# ML estimates for real and hypothetical materials (not simulated directly)

With ML-r2SCAN, we obtain for Pt3Sn on InP(110) a γ_int of 0.08 J m⁻².
Calculations on ZnTe(001) with a Mo2C overlayer with ML-r2SCAN yield a γ_int of 1.77 J m⁻².
With ML-r2SCAN, we obtain for AlN(10-10) with a TaIr3 overlayer a γ_int of 2.91 J m⁻².
With ML-r2SCAN, we obtain for NbB2 on H-terminated diamond(111) a γ_int of 1.29 J m⁻².
With ML-r2SCAN, we obtain for PtGa2 on AlGaSb2(001) a γ_int of 0.58 J m⁻².
Calculations on β-Ga2O3(010) with a VRh3 overlayer with ML-r2SCAN yield a γ_int of 1.73 J m⁻².
With ML-r2SCAN, we obtain for ScPd on Ga2AsSb(001) a γ_int of 0.05 J m⁻².
With ML-r2SCAN, we obtain for diamond(100) with a Ta5B6 overlayer a γ_int of 4.44 J m⁻².
Calculations on ZnSe(001) with a TaB overlayer with ML-r2SCAN yield a γ_int of 1.93 J m⁻².
Calculations on Ge(100) with a Pt3In overlayer with ML-r2SCAN yield a γ_int of -0.21 J m⁻².
With ML-r2SCAN, we obtain for GaAs(110) with an YAg overlayer a γ_int of -1.34 J m⁻².
Calculations on AlGaSb2(110) with a PdGa overlayer with ML-r2SCAN yield a γ_int of 0.62 J m⁻².
With ML-r2SCAN, we obtain for α-Ga2O3(0001) with a Ho overlayer a γ_int of -7.05 J m⁻².
With ML-r2SCAN, we obtain for Ti2Pd3 on 4H-SiC(0001) a γ_int of 1.51 J m⁻².
With ML-r2SCAN, we obtain for ZnS(110) with a TiGe2 overlayer a γ_int of 0.66 J m⁻².
With ML-r2SCAN, we obtain for BeTe(110) with an YGe overlayer a γ_int of -0.55 J m⁻².
With ML-r2SCAN, we obtain for SiGe(100) with a TaIr overlayer a γ_int of 0.69 J m⁻².
Calculations on NbRh on BP(001) with ML-r2SCAN yield a γ_int of 0.98 J m⁻².
With ML-r2SCAN, we obtain for N-terminated diamond(110) with a ZrNi2Si2 overlayer a γ_int of 5.03 J m⁻².
Calculations on Zr3Au on ZnS(110) with ML-r2SCAN yield a γ_int of -0.62 J m⁻².
With ML-r2SCAN, we obtain for 4H-SiC(0001) with a NiGe overlayer a γ_int of 1.70 J m⁻².
With ML-r2SCAN, we obtain for RuAl on 6H-SiC(000-1) a γ_int of 2.00 J m⁻².
Calculations on CdS(000-1) with a Pd2Ga overlayer with ML-r2SCAN yield a γ_int of 0.92 J m⁻².
With ML-r2SCAN, we obtain for GaAs(100) with an ErPt3 overlayer a γ_int of 0.41 J m⁻².
Calculations on Si(111) with a Zr3Cu4Si2 overlayer, with In segregated at the interface with ML-r2SCAN yield a γ_int of 0.68 J m⁻².
With ML-r2SCAN, we obtain for InAlAs2(001) with a HfPt3 overlayer a γ_int of 1.06 J m⁻².
With ML-r2SCAN, we obtain for InGaAs2(001) with a WIr3 overlayer a γ_int of 1.40 J m⁻².
Calculations on AlGaSb2(110) with a TiN overlayer with ML-r2SCAN yield a γ_int of 1.66 J m⁻².
Calculations on 4H-SiC(000-1) with an YZn12 overlayer with ML-r2SCAN yield a γ_int of 1.86 J m⁻².
Calculations on CdTe(110) with a NbGa3 overlayer with ML-r2SCAN yield a γ_int of 1.21 J m⁻².
Calculations on AlGaN2(10-10) with a Ca3Au overlayer with ML-r2SCAN yield a γ_int of 0.30 J m⁻².
Calculations on GaAs(100) with a WSi2 overlayer with ML-r2SCAN yield a γ_int of 2.07 J m⁻².